Output of a DFT surrogate for possibly hypothetical materials

1. a-Be0.9Ge0.1O1.1 deposited on GaN: ML-r2SCAN with hybrid band edges (remark: a learned potential made the glass; this method failed a lab check) electron barrier 2.59 eV
2. (01-12)-oriented rhombohedral Ge2O3 surface (R-3, No. 148), from the bulk band edges: ML-HSE06 ionization potential 6.15 eV
3. orthorhombic ZnBi2 (Pna2_1, No. 33): ML-r²SCAN shear modulus 15.8 GPa
4. two-layer LuCu2S4: ML-r2SCAN+rVV10 (remark: this method failed a lab check) work of separation 0.391 J/m²
5. cubic Si(100) on top of tetragonal Cr5B3(001): ML-r2SCAN+rVV10 (remark: this method failed a lab check) work of separation 4.64 J/m²
6. (031)-oriented orthorhombic SnB2O4 surface (Ama2, No. 40): ML-r2SCAN+rVV10 ionization potential 6.27 eV
7. (112)-oriented triclinic Li2CrW2O8 surface (P-1, No. 2): ML-r2SCAN+U ionization potential 4.97 eV
8. melt-quenched amorphous Si-Ti-P-Mg-O (cation ratio Si:Ti:P:Mg = 68:19:7:6): ML-r2SCAN with HSE06's shift (remark: a learned potential made the glass; this method failed a lab check) estimated Tauc gap 4.71 eV